Approximate values: calculated results with some random noise added.

Approximate r2SCAN with HSE06 band edges puts the Ec − EF at the interface for Pt5Ga3/InGaAs2(110) (remark: this method failed its lab check) at -0.05 eV.
In the case of β-AlIn0.25Ga0.75O3/β-Al0.25Ga1.75O3 on β-Al0.25Ga1.75O3(−201) (remark: this method failed a lab check: barrier for holes), the valence band step from β-Al0.25Ga1.75O3 to β-AlIn0.25Ga0.75O3 from approximate dielectric-dependent hybrid+SOC is about 0.01 eV.
Here the three-dimensional migration energy for diffusion of Te-site As via Te vacancies in zinc telluride (q=-1) is given by approximate r2SCAN as 2.52 eV.
For the migration energy barrier along the [0 0 1] direction of Si migration by the interstitial mechanism in TiO2 (P42/mnm, rutile, charge +4), approximate HSE06 yields about 0.46 eV.
Based on approximate HSE06, the binding energy of the complex for neutral defects (positive means attraction) for the C_O-Sc_Zr complex in m-zirconium oxide is estimated at 2.40 eV.
Result for Sb in place of Ge or Si at the interface of Ge on Si(001) (1.69×10¹⁴ per cm²), approximate HSE06 level, partitioning energy (bulk Ge minus bulk Si): about 0.29 eV.
The approximate r2SCAN prediction for the upper-bound estimate of the three-dimensional migration energy barrier of migration of the As interstitial in gallia (C2/m, monoclinic, β-phase, q=+5) (remark: r2SCAN's barrier changed by +0.31 eV from the smaller supercell to the larger, so it may not be converged in the cell's size; In r2SCAN a form with the displaced host atom further from the guest, or the host further rearranged, lies up to 0.4 eV below the lowest compact form) is 2.70 eV.
With the approximate r2SCAN with HSE06 band edges functional, the Ec − EF at the interface for TaSi2/Si(100), with Ti segregation (remark: this method failed its lab check) works out to 0.3 eV.
Next is the N_C-H_i complex in 4H-silicon carbide, where approximate HSE06 puts the binding energy of the complex for EF at the VBM (positive means attraction) at about -0.72 eV.
For the F_O-V_O complex in zircon-type hafnium orthosilicate, approximate HSE06 gives the binding energy of the complex for EF at the VBM (positive means attraction) as about 0.2 eV.
This section concerns the Sc_Al-Sc_Al complex in aluminum nitride, whose acceptor ionization energy (0/−) in approximate r2SCAN is 4.7 eV.
